formula, symmetry, theory, remark, estimated energy band gap [eV]
YZr2Pd9, "P4/mmm, No. 123", ML-DFT (r2SCAN), -, 0.0
Cu5LaO4, "P2/c, No. 13", ML-DFT (r2SCAN), -, 0.9
ScMnCo, Imma, ML-DFT (r2SCAN), -, 0.0
CuNi4S8, F-43m, ML-DFT (r2SCAN), -, 0.0
Cd(HCl2)2, "P-1, No. 2", ML-r2SCAN+rVV10, -, 4.7
PbSrNdBiO6, "P-1, No. 2", ML-DFT (r2SCAN), 4f levels left out, 1.5
Lu2Hf4ZrTiN10, "C2/c, No. 15", ML-TASK, -, 1.2
Rb4P2Se3S4, "P2, No. 3", ML-DFT (r2SCAN), -, 2.2